Properties predicted by machine learning.

With ML-HSE06, we obtain for KIn2VN4 (P3_121, no. 152) a predicted band gap of 2.37 eV. With ML-HSE06, we obtain for Ga on Be's site in BeSe (F-43m) (remark: further charges may be stable) a (1+/0) charge transition level above the VBM of 3.19 eV. Calculations on La6NbVO15 (P1, no. 1) with ML-r²SCAN yield an electronic contribution to the dielectric constant of 4.34. Calculations on Ti4GeAs3 (Pm-3m, no. 221) with ML-r²SCAN yield a bulk modulus B of 122 GPa.